All results below come from a machine-learned surrogate that estimates what the named method would give; none is a calculation or measurement. Some random noise has been added.

Applied to the complex formed by tellurium at the oxygen position and aluminum at an interstitial site in tetragonal O₃SrTi, ML-HSE06 gives the pair binding energy for neutral defects (isolated defects minus complex) as 0.78 eV.
ML-HSE06 predicts the E_b (neutral defects, energy released on pairing) for Nb on Mg's site next to S on O's site in MgO (Fm-3m) to be 0.6 eV.
The association energy (neutral pair from neutral constituents, positive = bound) that ML-HSE06 assigns to In on N's site next to interstitial Al in Si2N2O (Cmc21) is 2.9 eV.
Next is a nearest-neighbor Mn_i–Ti_i pair in 4H-silicon carbide, where ML-HSE06 puts the binding energy (positive if they attract) (between neutral defects) at 2.2 eV.
For reference, the ML-HSE06 association energy (energy released on pairing, with all species neutral) for an extra Mn atom on the monolayer and Co substituting for W on neighbouring sites in 1L WSe2 is 3.5 eV.
Question: For the H-O pair (H_O–O_i) in magnesium monoxide, what is the association energy for neutral pair from neutral constituents (energy released on pairing) in ML-HSE06? Answer: about 4.31 eV.
Our ML-HSE06 estimate of the complex binding energy (> 0 is attractive) for neutral defects for the V$_{\mathrm{Ga}}$–N$_{\mathrm{i}}$ center in wurtzite GaN is 3.46 eV.
The binding energy (positive if they attract) (between neutral defects) that ML-HSE06 assigns to a vacancy of Zn next to interstitial Au in zinc-blende ZnS (F-43m) is 3.9 eV.
The predicted Eb (neutral pair from neutral constituents, energy cost of separating the pair) for F on O's site next to interstitial B in monoclinic ZrO2 (P21/c), using ML-HSE06, is -0.4 eV.
Checked the ML-HSE06 pair stabilization energy (energy saved by combining two neutral defects into a neutral complex) for a pair of adjacent defects in 1L MoS2 comprising one P atom in place of a host Mo atom and C occupying one S site and got 2.2 eV.
Going by ML-HSE06, the association energy (positive = bound) for neutral pair from neutral constituents for Ni on Sc's site next to interstitial Au in cubic Sc2O3 (Ia-3) should be 2.4 eV.
With ML-HSE06, the binding energy (positive if they attract) (between neutral defects) for interstitial B next to interstitial Pd in Si2N2O (Cmc21) is about 3.1 eV.
Estimated complex binding energy (neutral defects, positive if bound) for Te on S's site next to interstitial S in 2H-MoS2 (P63/mmc) (ML-HSE06): 0.1 eV.
We report the ML-HSE06 defect-defect binding energy for a vacancy left by a missing Mo atom and Ta occupying one Mo site side by side in 1L MoSe2 (remark: all defects neutral) as 1.0 eV.
